# Output of a DFT surrogate for real and hypothetical materials

Compound & Symmetry & System & Theory & Result \\
\hline
hexagonal lithium iodide & - & - & ML-r2SCAN and r2SCAN+rVV10 & electronic permittivity 3.06 \\
AgMg2ScS4 & Cmmm & (151) surface, from the bulk band edges & ML-HSE06 & ionization energy 5.37 eV \\